Estimates for ideal, clean interfaces

- AcH₂(111)/InAs(110): ML-r²SCAN+rVV10 (remark: this method failed a lab check: work of separation) ideal work of separation 1.2 J m-2
- LaCu₂(0001)/SrMg(110): ML-r²SCAN+rVV10 ideal work of separation 2 J m-2
- Pnma NiSi(111) on P63/mmc Zr2N2S(0001): ML-r²SCAN+rVV10 (remark: this method failed a lab check: work of separation) ideal work of separation 2.1 J m-2
- P63/mmc Nb2GaC(0001) on Pm-3m ZrRh3(111): ML-r²SCAN+rVV10 ideal work of separation 5 J m-2
- Zr₅Te₄(110)/Bi₄Se₃(0001): ML-r²SCAN+rVV10 ideal work of separation 0.7 J m-2
- Fm-3m Pd(111) on Fm-3m Ca(100): ML-r²SCAN+rVV10 ideal work of separation 3.2 J m-2
- CoAl(110) deposited on Ru-terminated RuSi(111) (caesium chloride type): ML-r²SCAN+rVV10 (remark: this method has passed no lab check, and failed one on pairs that react) ideal work of separation 3.6 J m-2
- MgB₂(10-10)/CoSi(111): ML-r²SCAN+rVV10 ideal work of separation 4.1 J m-2